Properties predicted by machine learning for materials that may not exist

| Formula | Functional | Remark | Result |
|---|---|---|---|
| Al₀.₅Ga₀.₅As₀.₀₆₂₅Sb₀.₉₃₇₅/GaSb interface, pseudomorphic on GaSb(001) | ML-HSE06 + SOC | this method failed a lab check | electron barrier from the first layer into the second -0.36 eV |
| a-SiO₂/(Ge,Pa)Ox/a-HfO₂ (Ge:Pa = 75:25 in the interlayer) | ML-r2SCAN meta-GGA | a learned potential made the glass; this method failed a lab check; the HfO2 is largely crystalline | threshold shift -0.129 V |
| Os(0001)/ML PtSe₂ contact | ML-r2SCAN+rVV10 with HSE06 band edges | this method failed a lab check | electron barrier 1.14 eV |
| amorphous Sr44Si28Al28 oxide | ML-r2SCAN meta-GGA | a learned potential made the glass | formation energy -3.19 eV/atom |